Estimated by a model fitted to DFT

Task: estimate the ML-predicted r2SCAN+rVV10 result for an orthorhombic MoO₃(100)/cubic GeTe(100) stack.
Answer: separation work 0.36 J/m^2